Surrogate-model predictions

- zinc tungstate (010)/manganese(II) fluoride (100) interface: ML-estimated r2SCAN+rVV10 W_sep 0.59 J/m^2